Machine-learning estimates, not calculations

Task: estimate the ML-predicted r2SCAN result for vacancy-assisted diffusion of substitutional molybdenum on carbon sites in SiC in P6$_3$mc, No. 186 (4H, q=0).
Answer: migration barrier 5.16 eV